Machine-learning estimates, not calculations

## Si3N4 (space group P63/m), C migration by the interstitial mechanism, β-phase, charge 0
ML-DFT-r2SCAN results
migration barrier: 1.11 eV

## wurtzite GaN (space group P63mc), Y on Ga's site next to Zn on Ga's site
ML-predicted DFT-HSE06 results
association energy for neutral defects (energy cost of separating the pair): 0.12 eV

## cubic Y2O3 (space group Ia-3), N on O's site next to interstitial Be
ML-DFT-HSE06 results
association energy for neutral defects (energy cost of separating the pair): 2.42 eV

## ZnSe (space group #216), diffusion of selenium-site arsenic via selenium vacancies, zinc-blende, q=0
surrogate DFT-r2SCAN results
migration barrier: 1.98 eV

## c-Si, interstitial vanadium atom complexed with a substitutional gallium impurity
ML-DFT-HSE06 results
association energy for Fermi energy at the valence band edge (energy cost of separating the pair): 1.1 eV

## bixbyite In<sub>2</sub>O<sub>3</sub> (space group #206), interstitial lithium atom complexed with carbon incorporated on the indium sublattice
surrogate DFT-HSE06 results
association energy for neutral defects (energy cost of separating the pair): 0.54 eV

## cubic AlAs, arsenic vacancy complexed with silver incorporated on the aluminum sublattice
ML-estimated DFT-HSE06 results
association energy for Ag<sub>Al</sub><sup>-1</sup> + V<sub>As</sub><sup>+1</sup> ⇌ (Ag<sub>Al</sub>-V<sub>As</sub>)<sup>0</sup> (energy cost of separating the pair): 1.89 eV

## Al2O3 (space group R-3c), C migration by the interstitial mechanism, corundum, charge +2
ML-estimated DFT-r2SCAN results
migration barrier: 2.98 eV

## zinc-blende SiGe (space group F-43m), Sb on Si's site next to Zn on Si's site, an ordered alloy
ML-estimated DFT-HSE06 results
association energy for Sb<sub>Si</sub><sup>+1</sup> + Zn<sub>Si</sub><sup>-1</sup> ⇌ (Sb<sub>Si</sub>-Zn<sub>Si</sub>)<sup>0</sup> (energy cost of separating the pair): 0.34 eV

## wurtzite ZnO (space group P63mc), Al on Zn's site next to interstitial Mn
ML-estimated DFT-HSE06 results
association energy for Fermi energy at the conduction band edge (energy cost of separating the pair): 0.03 eV

## A-type La<sub>2</sub>O<sub>3</sub>, tungsten incorporated on the lanthanum sublattice complexed with lutetium incorporated on the lanthanum sublattice
surrogate DFT-HSE06 results
remark: shallow levels aren't counted
E(+1/0) - E<sub>VBM</sub>: 4.29 eV

## 4H-SiC (space group P63mc), Pd on C's site next to interstitial C
ML-predicted DFT-HSE06 results
association energy for Pd<sub>C</sub><sup>-1</sup> + C<sub>i</sub><sup>-1</sup> ⇌ (Pd<sub>C</sub>-C<sub>i</sub>)<sup>-2</sup> (energy cost of separating the pair): 1.92 eV

## 2H-MoS2 (space group P63/mmc), As on Mo's site next to interstitial Cl
ML-DFT-HSE06 results
association energy for neutral defects (energy cost of separating the pair): 1.67 eV

## α-quartz SiO<sub>2</sub>, native oxygen interstitial complexed with cadmium incorporated on the silicon sublattice
ML-estimated DFT-HSE06 results
association energy for Cd<sub>Si</sub><sup>0</sup> + O<sub>i</sub><sup>0</sup> ⇌ (Cd<sub>Si</sub>-O<sub>i</sub>)<sup>0</sup> (energy cost of separating the pair): 2.15 eV

## InGaZnO<sub>4</sub> (space group #10), phosphorus incorporated on the indium sublattice complexed with aluminum incorporated on the gallium sublattice, ordered alloy
estimated DFT-HSE06 results
remark: shallow levels aren't counted
E(+2/0) - E<sub>VBM</sub>: 2.79 eV

## baddeleyite (ZrO<sub>2</sub>), interstitial vanadium atom complexed with an interstitial nickel atom
ML-predicted DFT-HSE06 results
association energy for Ni<sub>i</sub><sup>+3</sup> + vanadium<sub>i</sub><sup>+3</sup> ⇌ (Ni<sub>i</sub>-vanadium<sub>i</sub>)<sup>+6</sup> (energy cost of separating the pair): -1.36 eV

## cubic diamond (C), substitutional silicon impurity complexed with a substitutional bismuth impurity
estimated DFT-HSE06 results
association energy for Bi<sub>C</sub><sup>+1</sup> + Si<sub>C</sub><sup>0</sup> ⇌ (Bi<sub>C</sub>-Si<sub>C</sub>)<sup>+1</sup> (energy cost of separating the pair): -1.71 eV

## sphalerite-type CdTe, yttrium incorporated on the cadmium sublattice complexed with tin incorporated on the cadmium sublattice
ML-estimated DFT-HSE06 results
remark: shallow levels aren't counted
E(+3/+1) - E<sub>VBM</sub>: 0.61 eV

## wurtzite AlN (space group P63mc), vacancy of Al next to interstitial N
surrogate DFT-HSE06 results
remark: shallow levels aren't counted
E(-3/-4) - E<sub>VBM</sub>: 4.79 eV

## cassiterite (SnO<sub>2</sub>), niobium incorporated on the tin sublattice complexed with magnesium incorporated on the tin sublattice
ML-DFT-HSE06 results
remark: shallow levels aren't counted
E(0/-1) - E<sub>VBM</sub>: 0.82 eV

## ZB GaAs, nitrogen incorporated on the arsenic sublattice complexed with iodine incorporated on the arsenic sublattice
ML-DFT-HSE06 results
association energy for I<sub>As</sub><sup>0</sup> + N<sub>As</sub><sup>0</sup> ⇌ (I<sub>As</sub>-N<sub>As</sub>)<sup>0</sup> (energy cost of separating the pair): 0.36 eV

## ZnTe (space group F-43m), Mg migration by the interstitial mechanism, zinc-blende, charge 0
estimated DFT-r2SCAN results
migration barrier: 0.98 eV

## HfZrO<sub>4</sub> (space group #7), gallium incorporated on the hafnium sublattice complexed with beryllium incorporated on the zirconium sublattice, ordered alloy
ML-predicted DFT-HSE06 results
association energy for Be<sub>Zr</sub><sup>+1</sup> + Ga<sub>Hf</sub><sup>-1</sup> ⇌ (Be<sub>Zr</sub>-Ga<sub>Hf</sub>)<sup>0</sup> (energy cost of separating the pair): 1.13 eV

## cubic BAs (space group F-43m), In on B's site next to Y on B's site
ML-estimated DFT-HSE06 results
remark: shallow levels aren't counted
E(+1/0) - E<sub>VBM</sub>: 0.01 eV